Rough figures, taken from calculations and perturbed at random

Within approximate HSE06 hybrid DFT, Ba on Hf's site next to Sr on Hf's site in monoclinic HfO2 (P21/c) is found to have a complex binding energy (positive means attraction) for (Ba_Hf-Sr_Hf)⁴⁻ formed from Ba_Hf²⁻ + Sr_Hf²⁻ of -0.27 eV.